Surrogate-model predictions for known or invented materials:

ML-r2SCAN run on tetragonal Fe9Sn (I4/m) finished: Fermi velocity vF (rms) = 4.56 ×10⁵ m/s
ML-r2SCAN run on orthorhombic GaNSc4Sn (Cmcm) finished: Fermi velocity vF (rms) = 2.99 ×10⁵ m/s
ML-r2SCAN+rVV10 run on monoclinic Bi25Ga10Li12Mn8 (P2/m) finished: Fermi velocity vF (rms) = 4.43 ×10⁵ m/s
ML-r2SCAN run on cubic AlAsMn (F-43m) finished: Fermi velocity vF (rms) = 5.15 ×10⁵ m/s
ML-r2SCAN run on hexagonal Bi4MgMn6 (P-6m2) finished: Fermi velocity vF (rms) = 3.27 ×10⁵ m/s
ML-r2SCAN run on tetragonal GdMnSi2 (P-4n2) finished: Fermi velocity vF (rms) = 2.63 ×10⁵ m/s
ML-r2SCAN run on Zn2Cr2Cu17Au4 (P4/mmm) finished: Fermi velocity vF (rms) = 6.56 ×10⁵ m/s
ML-r2SCAN run on orthorhombic In3Ti2Zr3 (Immm) finished: Fermi velocity vF (rms) = 2.65 ×10⁵ m/s